# Learned estimates of DFT results (not calculations)

Task: estimate the ML-r²SCAN+rVV10 result for silicon(110) (Fd-3m) covered by tungsten carbide (10-11) (P-6m2), fit 4 (remark: this method failed a lab check).
Answer: ideal work of separation 3.38 J m⁻²

Q: What does ML-r²SCAN+rVV10 give for Cu2InTe2 (I4/mmm, no. 139)?
A: The compression modulus is 44.2 GPa.